Estimates from a network trained on simulations (not first-principles results):

When VB(010) (Cmcm) on top of SnS(100) (Pnma) is calculated with ML-r2SCAN+rVV10 (remark: this method failed a lab check), the W_sep is 2.68 J m⁻².
When YGa2(11-20) (P6/mmm) on top of In4Sn3O12(001) (P-1) is calculated with ML-r2SCAN+rVV10 (remark: this method failed a lab check), the W_sep is 2.49 J m⁻².